Properties predicted by machine learning for materials that may not exist (not first-principles results)

Task: estimate the ML-DFT-r2SCAN result for Pb(SH)I (Pnma).
Answer: Poisson's ratio ν 0.31